1. trigonal Ni4TiCRe4S2O28 (P312, trigonal): ML-DFT-r2SCAN bulk modulus 40.1 GPa
2. tetragonal Pt2NiMo (I4/mmm, tetragonal): ML-DFT-r2SCAN predicted bandgap energy 0.00 eV